Predictions of a model fitted to DFT (not first-principles results).

tetragonal Co4Ga (2 1 1) (space group I4/m); ML-r²SCAN; WF 4.49 eV